Machine-learning estimates, not calculations

Within ML-r²SCAN+rVV10, P63/mmc BaNiO3(10-10) on P3121 AlPO4(0001) is found to have a work of separation of 1.7 J m⁻².

Within ML-r²SCAN+rVV10, Pnma CoB(210) on P-3m1 Sm2O2Se(01-11) (remark: this method failed a lab check: work of separation) is found to have a work of separation of 1.23 J m⁻².

Within ML-r²SCAN+rVV10, B1 NdTe(100) on a cubic pyrochlore Ca2Ta2O7(100) substrate (remark: this method failed a lab check: work of separation) is found to have a work of separation of 1.05 J m⁻².

the OsB2(210) (ruthenium diboride structure)–Pt3Sn(111) interface was studied in ML-r²SCAN+rVV10 (remark: this method has passed no lab check, and failed one on pairs that react), where its work of separation equals 3.06 J m⁻².

Within ML-r²SCAN+rVV10, hexagonal Cr2AlC(0001) on a hexagonal Ta5N6(0001) substrate is found to have a work of separation of 2.78 J m⁻².

Within ML-r²SCAN+rVV10, B2 NdZn(110) on a hexagonal PdTe(10-10) substrate is found to have a work of separation of 1.98 J m⁻².

Within ML-r²SCAN+rVV10, hexagonal Ti2AlC(0001) on an orthorhombic Pd7Se4(100) substrate is found to have a work of separation of 4.13 J m⁻².

Within ML-r²SCAN+rVV10, L12 Ni3Si(100) on a tetragonal CuAl2(101) substrate is found to have a work of separation of 4.34 J m⁻².